Estimates, from a fitted model

Columns: ML-estimated atomic volume [Å³]; ML-estimated formation enthalpy [eV per atom]
Mn4O21Sm8Zn5 is 12.65, -2.89
Rb2CuGe2O6 is 16.47, -1.81
CaCs3F9FeNa is 17.37, -3.20
Cu3H2O10W2 is 11.64, -1.52
Ba2KO6Re (#14) is 15.92, -2.49
Cl14GeMo2O2S8 is 26.0, -0.72
H4K2O6W is 13.40, -1.69
C4F6S4Tc is 16.93, -0.89
H8InN4Na is 10.34, -0.26
Cs10H13Br is 28.1, -0.49
I7Re3Se7 is 31.0, -0.20
Li4Cu0.99Ni0.01TeO6 is 9.46, -1.82
Cs3N is 43.8, -0.11
Bi2GaNa3 (#14) is 29.4, -0.39
Co2PrSb2 (#139) is 19.63, -0.59
Tl3BaGa3Si12S12I is 24.5, -0.59